compound, functional, remark, interfacial work of separation [J/m^2]
cubic Co₂FeGa (100) covered by tetragonal PtS (110), ML-r2SCAN+rVV10, this method failed a lab check, 3.00
P6/mmm MgB2(10-11) on Fm-3m CaF2(110), ML-r2SCAN+rVV10, this method failed a lab check, 0.74
tetragonal CuInSe₂ (110) covered by rhombohedral NaBiO₃ (0001), ML-r2SCAN+rVV10, this method failed a lab check, 0.49
tetragonal Zr₃GeO₈ (001) covered by hexagonal MoSe₂ (0001), ML-r2SCAN+rVV10, this method failed a lab check, 0.36
tetragonal Nb₅Te₄ (110) covered by hexagonal TaGe₂ (101̄0), ML-r2SCAN+rVV10, this method failed a lab check, 1.52
orthorhombic HfGeTe₄ (010) covered by rhombohedral RbLaO₂ (101̄4), ML-r2SCAN+rVV10, this method failed a lab check, 0.30
"F-43m ZnTe(110) on P-4m2 CdZnTe2(100) [zincblende (110)], fit 3", ML-r2SCAN+rVV10, this method failed a lab check, 0.76
"tetragonal SnO₂ (110) covered by orthorhombic NaMgF₃ (001), coincidence cell 2", ML-r2SCAN+rVV10, this method failed a lab check, 1.54